Surrogate-model predictions

| crystal | space group | system | theory | result |
|---|---|---|---|---|
| Si-I | - | Ge_Si-Mg_Si complex | estimated hybrid DFT (HSE06) | binding energy (positive if they attract) (between neutral defects) 0.31 eV |
| rhombohedral LaAlO3 | - | As_La-Cr_i complex | ML-hybrid DFT (HSE06) | binding energy (positive if they attract) (As_La(-2) + Cr_i(0) → As_La–Cr_i(-2)) 2.21 eV |
| InGaZnO4 | P2/m | Cd_In-W_Zn complex, an ordered alloy | ML-predicted hybrid DFT (HSE06) | binding energy (positive if they attract) (Fermi level at mid-gap) 1.17 eV |
| zinc-blende SiGe | - | Ag_Si-Mn_i complex, an ordered alloy | surrogate hybrid DFT (HSE06) | binding energy (positive if they attract) (Ag_Si(0) + Mn_i(+1) → Ag_Si–Mn_i(+1)) 1.04 eV |
| zinc-blende GaAs | F-43m | Ca on Ga's site next to a vacancy of As | estimated hybrid DFT (HSE06) | binding energy (positive if they attract) (Ca_Ga(-1) + v_As(-1) → Ca_Ga–v_As(-2)) 0.61 eV |
| monoclinic HfO2 | P21/c | Na on Hf's site next to interstitial C | ML-estimated hybrid DFT (HSE06) | binding energy (positive if they attract) (Na_Hf(-3) + C_i(+2) → Na_Hf–C_i(-1)) 2.84 eV |
| bixbyite In2O3 | Ia-3 | K on In's site next to Sc on In's site | surrogate hybrid DFT (HSE06) | binding energy (positive if they attract) (between neutral defects) 0.45 eV |
| cubic Sc2O3 | - | Mn_Sc-Sn_Sc complex | ML-hybrid DFT (HSE06) | binding energy (positive if they attract) (Mn_Sc(-1) + Sn_Sc(+1) → Mn_Sc–Sn_Sc(0)) 0.35 eV |